La2Al3Ge [Pmm2] by ML-r²SCAN => N(E_F) 0.390 per eV per atom
AlIn₃P₄ [P4̄3m], Pr substituting for In, in the growth that favours it most by ML-r2SCAN+rVV10 with HSE06 band edges (remark: further charges may be stable) => formation energy (charge 0, Fermi level at VBM) 2.05 eV